CeMn3 [Fm-3m, No. 225]; ML-r2SCAN; imaginary part of the interband dielectric function at 1.5 eV 24.9
B2Nb3ScSn2 [P3m1, No. 156]; ML-r2SCAN; imaginary part of the interband dielectric function at 1.5 eV 21.1
Ga2GeY2 [C2/m, No. 12]; ML-r2SCAN; imaginary part of the interband dielectric function at 1.5 eV 19.5
AsBaGePd2 [I4/mmm, No. 139]; ML-r2SCAN; imaginary part of the interband dielectric function at 1.5 eV 14.8
MgInSiNi2BRu2 [P-3m1]; ML-r2SCAN; imaginary part of the interband dielectric function at 1.5 eV 21.4
AgAu3Ge4Sr2 [P-4m2, No. 115]; ML-r2SCAN; imaginary part of the interband dielectric function at 1.5 eV 15.8
Y2AlN [P63/mmc]; ML-r2SCAN; imaginary part of the interband dielectric function at 1.5 eV 14.4
Ga3Mg2Zn [Cmcm, No. 63]; ML-r2SCAN; imaginary part of the interband dielectric function at 1.5 eV 44.8
Cr8W [I4/mmm, No. 139]; ML-r2SCAN; imaginary part of the interband dielectric function at 1.5 eV 25.5
Sc2Ir3In2 [R-3m]; ML-r2SCAN; imaginary part of the interband dielectric function at 1.5 eV 22.1
Hf5Mn2PSb4 [Cmmm, No. 65]; ML-r2SCAN; imaginary part of the interband dielectric function at 1.5 eV 24.0
Ni4Pt4AuI [P1]; ML-r2SCAN; imaginary part of the interband dielectric function at 1.5 eV 31.3